Surrogate-model predictions

{"compound": "w-AlN", "system": "C substituting for Al next to a N_i interstitial", "method": "estimated HSE06", "remark": "shallow levels aren't counted", "transition level below conduction band (+2/+1) [eV]": 4.35}
{"compound": "4H-SiC", "system": "Zn-on-Si substitution in the first coordination shell of a vacancy left by a missing C atom", "method": "ML-estimated HSE06", "remark": "shallow levels aren't counted", "thermodynamic +1/0 level above the valence band [eV]": 0.18}
{"compound": "low quartz (SiO2)", "system": "Cd replacing a Si atom next to the Si vacancy", "method": "estimated HSE06", "remark": "shallow levels aren't counted", "-4/-6 level, VBM-referenced [eV]": 6.26}
{"compound": "monoclinic HfO2", "system": "single As atom replacing O next to Sc occupying one Hf site", "method": "ML-HSE06", "remark": "shallow levels aren't counted", "+4/+2 level, VBM-referenced [eV]": 1.96}
{"compound": "Hf0.5Zr0.5O2 in hafnia's polar orthorhombic form, with Hf and Zr in alternate (001) planes", "system": "extra, interstitial Zr atom beside substitutional Ta on the Hf sublattice", "method": "ML-estimated HSE06", "remark": "shallow levels aren't counted", "transition level for 0/-1 relative to the VBM [eV]": 4.68}